Approximate values: calculated results with some random noise added.

The short answer is that the approximate HSE06+SOC segregation energy E_seg from the bulk for the amorphous Ti₀.₆₂(Si,Ge)0.38 contact to Si₀.₅Ge₀.₅ with Ge replaced by P in the film (sample 1, site 9, neighbours: 9 Ti) is -2.3 eV.
For a system consisting of YB12 on Ge(111) (remark: this method failed its lab check), the approximate r2SCAN with HSE06 band edges n-type barrier height is 0.65 eV.
For the change in electron barrier height (ΔΦB,n) of P for Ge in plane 4 (site 3, with 1 Ge and 3 Si as neighbours) at a contact of amorphous Ti0.50(Si,Ge)0.50 on Si0.5Ge0.5, sample 2, approximate HSE06 (Ansatz, unrelaxed) yields -0.48 eV.
Note that the approximate HSE E(-1/-2) - E_VBM for Al on Si's site next to B on Si's site in diamond cubic Si (Fd-3m) is about 1.0 eV.
Here the association energy for neutral defects (positive = bound) for a defect pair of a substitutional Mg impurity at the Ti site and a Sr vacancy in tetragonal O₃SrTi (I4/mcm, #140) (remark: sensitive to the host's soft mode; the perfect host can distort, which the reference lacks; the host may rearrange around Mg_Ti–v_Sr(0); the host may rearrange around Mg_Ti(0); the host may rearrange around v_Sr(0)) is given by approximate HSE as 0.67 eV.
If you need the change in electron barrier height (ΔΦB,n) for an amorphous Ti₀.₅₀(Si,Ge)0.50 contact to Si₀.₅Ge₀.₅ (sample 3) with one Ge atom in the film (site 3, coordinated to 5 Ti and 2 Ge) replaced by B, approximate r2SCAN (Ansatz, on VASP's structure) gives about 0.04 eV.
Entry for the Si₀.₅Ge₀.₅/Si(001) heterojunction with As on an interfacial Ge or Si site (sheet concentration of 1.69×10¹⁴ atoms/cm²) (remark: the alloy is an ordered stand-in): approximate HSE segregation energy from bulk Si = 0.05 eV.
